Machine-learning estimates for known or invented materials (not calculations):

At the ML-r2SCAN+U level, the (0 1 0) surface plane of Ca₂Co₃O₈ (P1̄, #2) (from the bulk band edges) shows an ionization energy of 5.6 eV. At the ML-r2SCAN+rVV10 with HSE06 band edges level, an Al vacancy defect in In₇AlSb₈ (F4̄3m, #216) (growth conditions most conducive to defect formation) (remark: further charges may be stable) shows a formation energy with Fermi level in mid gap of 1.9 eV. According to ML-r2SCAN+rVV10, Sr₄Ca₂Mn₄Sb₈Pd₉ (I4/mmm, #139) has a plasma frequency of 2.8 eV. According to ML-DFT-PBEsol, La₃ScGe₂ (Immm, #71) has a phonon-limited resistivity at 300 K of 136 μΩ cm. At the ML-DFT (r2SCAN) level, VON (I2₁2₁2₁, #24) shows a bulk modulus of 116 GPa. According to ML-DFT (r2SCAN), amorphous 81.8Al₂O₃–18.2CaO (mol%) (remark: a learned potential made the glass) has a static dielectric constant of 9. According to ML-r2SCAN+rVV10 with HSE06 band edges, Fe on Se's site in Ge2TeSe (R3m) (remark: further charges may be stable) has a transition level above valence band (0/-1) of 0.0 eV. According to ML-HSE06+SOC, a Ga₀.₆₈₇₅In₀.₃₁₂₅Sb/ZnTe₀.₆₈₇₅S₀.₃₁₂₅ heterostructure, strained to GaSb (001) (remark: this method failed a lab check) has an electron barrier from the first layer into the second of 0.3 eV. At the ML-DFT (r2SCAN) level, the (2 0 1) surface plane of Pb₃(AsO₄)₂ (P4₂/mmc, #131) shows an ionization energy of 6.2 eV. According to ML-r2SCAN+rVV10, Ca3Th2ZrP6 (C2/m) has a predicted band gap of 0.2 eV. At the ML-r2SCAN+rVV10 with HSE06 band edges level, Pm-3m RbCaF3(100) on R-3 BaSnF6(01-12) shows a valence offset (film less substrate) of 1.2 eV. At the ML model of the study of a defect (r2SCAN+rVV10, against HSE06's band edges) level, a C interstitial defect in CsDyTe₂ (R3̄m, #166) (remark: further charges may be stable) shows a defect's formation energy in mid-gap, under the growth that favours it of 4.3 eV. At the ML-r2SCAN+rVV10 with HSE06 band edges level, In₂O₃(110) [Ia3̄] with a CoSn₂(100) [I4/mcm] overlayer (remark: this method failed a lab check) shows an electron barrier of -0.2 eV. At the ML-DFT (r2SCAN) level, NaTlCd₂Bi₂O₇ (P2₁/m, #11) shows a hole mass of 2.1 m_e. At the ML-r2SCAN+rVV10 level, C₁₁H₁₈AlNO₅ (P2₁, #4) shows a hole mass of 10 m_e. According to ML-DFT (r2SCAN), In₂SnO₅ (Cmcm, #63) has a predicted band gap of 1.9 eV.